Approximate values: calculated results with some random noise added.

The approximate HSE06 number for the metastable transition level below conduction band (+2/+1) of O-site F complexed with O-site F (FO–FO) in hafnium orthosilicate (HfSiO4) (I41/amd, #141) is about 1.50 eV.
The value we adopt for the approximate r²SCAN free energy of segregation to grain boundaries of the Au(Re) alloy at 400 K is about -0.20 eV.
We consider Al-site Si complexed with Al-site Mg (SiAl–MgAl) in theta-aluminium oxide, for which the approximate HSE06 binding energy (positive if they attract) (Fermi level at the conduction band's bottom) is about 0.17 eV.
The value we adopt for the approximate HSE06 binding energy (positive if they attract) (Fermi level at the conduction band's bottom) of Si on Ga's site next to interstitial H in wurtzite GaN (P63mc) is 0.66 eV.
The approximate r2SCAN+rVV10 with HSE06 band edges value of the valence offset (film less substrate) for a film of tetragonal CuInS2 (101) on orthorhombic Gd3NbO7 (111) (remark: 4f levels left out) is 1.03 eV.
